README: all listed values are machine-learned estimates of what the stated method would give and should not be cited as calculations or measurements. Some random noise has been added.

Next is a zirconium atom occupying a tin lattice site complexed with a palladium interstitial in α-SnO (P4/nmm), where ML-predicted HSE06 hybrid DFT puts the pairing energy (positive means attraction) for neutral pair from neutral constituents at 0.7 eV.
ML-predicted r2SCAN meta-GGA | a single Pt interstitial sitting between the dinickel germanide film and the silicon(110) surface (remark: an idealized interface) | segregation energy (final minus initial energy as the dopant leaves the semiconductor interior for the best interface site) | -2.9 eV
For the manganese-selenium pair (Mn(Ge)–Se(Ge)) in zinc-blende Si0.5Ge0.5 (F-43m, ordered alloy structure), the pairing energy for neutral defects (isolated defects minus complex) expected from ML-predicted HSE06 hybrid DFT is 2.2 eV.
ML-predicted r2SCAN meta-GGA segregation energy (final minus initial energy as the dopant leaves the semiconductor interior for the best interface site) for a single Al interstitial at the interface between Er<sub>5</sub>Si<sub>3</sub> (Mn5Si3 type) and silicon(100) (remark: an idealized interface): -2.75 eV.
Question: For the Hf(i)-Zr(Si) associate in zinc-blende Si0.5Ge0.5 (chemically ordered alloy), what is the binding energy of the complex for neutral defects (> 0 is attractive) in ML-predicted HSE06 hybrid DFT? Answer: 1.9 eV.
Method: ML-predicted HSE06 hybrid DFT; property: association energy (neutral defects, positive if bound); structure: B on Si's site next to In on Ge's site in zinc-blende SiGe (F-43m, an ordered alloy); value: 0.2 eV.
In this work, the binding energy (positive if they attract) (between neutral defects) for an iron–molybdenum defect pair (Fe(Zr)–Mo(Zr)) in zircon-type ZrSiO4 at the ML-predicted HSE06 hybrid DFT level is 1.9 eV.
Note on Cd on Si's site next to interstitial C in zinc-blende SiGe (F-43m, an ordered alloy): E_bind for neutral pair from neutral constituents (positive = bound) with ML-predicted HSE06 hybrid DFT is 0.7 eV.
At the ML-predicted HSE06 hybrid DFT level, the binding energy (positive if they attract) (between neutral defects) for a vacancy of C next to interstitial Hf in 4H-SiC (P63mc) is about 3.97 eV.
